| crystal | space group | functional | avg. mh* [m₀] |
|---|---|---|---|
| Li₄Ca₃Ge₂N₆ | C2/m | ML-r2SCAN+rVV10, without spin-orbit coupling, averaged at 300 K, over all directions | 1.15 |